Estimates, from a fitted model

ML-estimated band gap energy [eV]:
LiAg3NbSe4: 2.09
Sr1.99Ca0.01NiWO6: 3.18
Cs2AgBiBr0.5I5.5: 1.90
Ce2HfSe5: 0.85
CaIn0.3La1.7S4: 2.72
Ga2Cu0.02Zn0.98O4: 4.04
CaCu0.36Ag1.64Sb2: 0.45
CuInS1.4Se0.6: 1.31
Cs3Bi1.02Sb0.98Br9: 2.39
W0.2Te0.8O3: 3.21
Ta2AgPSe10: 1.30
Al0.3In0.7N: 2.01
K9Bi13Se24: 0.82
Sr6WO8: 1.91
Fe0.25Al1.75O3 (R-3c): 3.81
PtAs1.97Sb0.03: 0.51